Surrogate-model predictions

We ran surrogate HSE06 on the Al-on-Hf substitution immediately neighbouring Na substituting for Hf in monoclinic HfO2 (P21/c) (remark: shallow levels aren't counted) and found that its location of ε(-2/-4) above the valence band edge is 2.23 eV.
When a C_Hf substitution paired with an extra, interstitial hydrogen atom in Hf0.5Zr0.5O2 in hafnia's polar orthorhombic form, with Hf and Zr in alternate (001) planes is calculated with surrogate HSE06 (remark: shallow levels aren't counted), the ε(+2/+1) above the valence band maximum is 0.71 eV.